Estimated by a model fitted to DFT

{"formula": "cubic Nb (100)/tetragonal MgF2 (101) junction", "xc": "surrogate r²SCAN+rVV10", "remark": "this method failed a lab check: work of separation", "work of separation [J/m²]": 0.85}
{"formula": "cubic Fe (100)/orthorhombic Y3TaO7 (010) junction", "xc": "surrogate r²SCAN+rVV10", "remark": "this method failed a lab check: work of separation", "work of separation [J/m²]": 0.75}
{"formula": "tetragonal Ca4Sb2O (001)/orthorhombic BaSiO3 (001) junction", "xc": "surrogate r²SCAN+rVV10", "work of separation [J/m²]": 0.97}
{"formula": "Pm-3m TiRu(111) on Pm-3m TbHg(100)", "xc": "surrogate r²SCAN+rVV10", "work of separation [J/m²]": 3.76}
{"formula": "tetragonal Si3Ge (210) [diamond structure (310)]/orthorhombic SiSe2 (110) junction", "xc": "surrogate r²SCAN+rVV10", "work of separation [J/m²]": 0.32}
{"formula": "hexagonal WC (10-10)/cubic HoNiSb (110) junction", "xc": "surrogate r²SCAN+rVV10", "remark": "this method failed a lab check: work of separation", "work of separation [J/m²]": 2.91}
{"formula": "hexagonal WN (10-10)/hexagonal BaAgP (10-10) junction", "xc": "surrogate r²SCAN+rVV10", "remark": "this method failed a lab check: work of separation", "work of separation [J/m²]": 0.66}
{"formula": "cubic GeTe (100)/tetragonal Ca4P2O (001) junction", "xc": "surrogate r²SCAN+rVV10", "work of separation [J/m²]": 0.91}
{"formula": "hexagonal NiSb (0001)/TaN (10-10) (P-62m) junction", "xc": "surrogate r²SCAN+rVV10", "work of separation [J/m²]": 3.82}
{"formula": "cubic YH2 (111)/rhombohedral MoS2 (0001) junction", "xc": "surrogate r²SCAN+rVV10", "remark": "this method failed a lab check: work of separation", "work of separation [J/m²]": 0.81}
{"formula": "P42/mnm TaO2(100) on P6/mmm CoSn(20-21)", "xc": "surrogate r²SCAN+rVV10", "work of separation [J/m²]": 1.37}
{"formula": "cubic Mo3Ge (100)/monoclinic TaAs2 (20-1) junction", "xc": "surrogate r²SCAN+rVV10", "work of separation [J/m²]": 3.16}
{"formula": "Fm-3m Ir(110) on P-3m1 CaI2(0001)", "xc": "surrogate r²SCAN+rVV10", "remark": "this method failed a lab check: work of separation", "work of separation [J/m²]": 0.58}
{"formula": "Pt (001)/TaN (001) (rock salt structure)", "xc": "surrogate r²SCAN+rVV10", "remark": "this method has passed no lab check, and failed one on pairs that react", "work of separation [J/m²]": 4.51}
{"formula": "Im-3m Ta(111) on F-43m InP(111)A", "xc": "surrogate r²SCAN+rVV10", "remark": "this method failed a lab check: work of separation", "work of separation [J/m²]": 3.26}
{"formula": "rhombohedral Ni3S2 (10-11)/cubic MgRh2O4 (110) junction", "xc": "surrogate r²SCAN+rVV10", "remark": "this method failed a lab check: work of separation", "work of separation [J/m²]": 1.64}
{"formula": "hexagonal Ti5Si3 (10-10)/orthorhombic Ni2Ge (001) junction", "xc": "surrogate r²SCAN+rVV10", "work of separation [J/m²]": 4.78}
{"formula": "Pm-3m TiRe(100) on Pm-3m CoAl(110)", "xc": "surrogate r²SCAN+rVV10", "work of separation [J/m²]": 4.7}
{"formula": "tetragonal TiAl (110)/tetragonal Sr2TiO4 (001) junction", "xc": "surrogate r²SCAN+rVV10", "remark": "this method failed a lab check: work of separation", "work of separation [J/m²]": 2.08}
{"formula": "cubic K (110)/orthorhombic Ca2Al2O5 (010) junction", "xc": "surrogate r²SCAN+rVV10", "remark": "this method failed a lab check: work of separation", "work of separation [J/m²]": 0.65}
{"formula": "cubic Ca (111)/hexagonal Ti3Al (0001) junction", "xc": "surrogate r²SCAN+rVV10", "work of separation [J/m²]": 2.16}
{"formula": "cubic Rb2TeCl6 (100)/cubic MgS (100) junction", "xc": "surrogate r²SCAN+rVV10", "work of separation [J/m²]": 0.19}
{"formula": "Ag(111) on ZnF2(110) (rutile structure)", "xc": "surrogate r²SCAN+rVV10", "remark": "this method failed a lab check: a work of adhesion's change between two substrates", "work of separation [J/m²]": 0.59}
{"formula": "cubic K (110)/cubic HfB12 (111) junction", "xc": "surrogate r²SCAN+rVV10", "work of separation [J/m²]": 1.71}